Machine-learning estimates, not calculations

film of cubic YB12(111) on zircon-type TaBO4(110) | surrogate r2SCAN+rVV10 (remark: this method failed a lab check: work of separation) | work of separation 2.22 J/m²
Fm-3m Ag(100) on P63/mmc Ru2B3(10-12) | surrogate r2SCAN+rVV10 | work of separation 2.82 J/m²
film of tetragonal FePt(101) on tetragonal KAgO(110) | surrogate r2SCAN+rVV10 (remark: this method failed a lab check: work of separation) | work of separation 0.63 J/m²
film of trigonal Ni2In3(01-11) on hexagonal V2AlC(0001) | surrogate r2SCAN+rVV10 | work of separation 3.2 J/m²
P4/mbm YB4(100) on P63/mmc Dy(0001) | surrogate r2SCAN+rVV10 | work of separation 2.99 J/m²
film of orthorhombic BaAg2(011) on monoclinic MoO2(100) | surrogate r2SCAN+rVV10 | work of separation 1.24 J/m²
film of cubic ZrIr3(110) on cubic PbTe(100) | surrogate r2SCAN+rVV10 (remark: this method failed a lab check: work of separation) | work of separation 2.44 J/m²
film of hexagonal NbN(10-12) on orthorhombic PrScO3(101) | surrogate r2SCAN+rVV10 (remark: this method failed a lab check: work of separation) | work of separation 2.82 J/m²
film of face-centered cubic Rh(100) on tetragonal BaTe3(001) | surrogate r2SCAN+rVV10 (remark: this method failed a lab check: work of separation) | work of separation 2.32 J/m²
film of tetragonal LuPO4(110) on monoclinic TiS3(001) | surrogate r2SCAN+rVV10 | work of separation 0.23 J/m²
film of NaCl-type GdSb(100) on B1 MgO(100) | surrogate r2SCAN+rVV10 (remark: this method failed a lab check: work of separation) | work of separation 0.74 J/m²
film of tetragonal TiGa3(112) on tetragonal Zr2Si(101) | surrogate r2SCAN+rVV10 | work of separation 3.17 J/m²
film of hexagonal ScB2(11-20) on tetragonal TiAl(110) | surrogate r2SCAN+rVV10 | work of separation 3.43 J/m²
film of cubic ScS(100) on cubic CuCl(110) | surrogate r2SCAN+rVV10 (remark: this method failed a lab check: work of separation) | work of separation 0.72 J/m²
film of tetragonal Ta3B2(100) on body-centered cubic Mo(100) | surrogate r2SCAN+rVV10 | work of separation 6.47 J/m²
film of tetragonal SrNb4O6(001) on D0a Cu3Al(021) | surrogate r2SCAN+rVV10 | work of separation 1.64 J/m²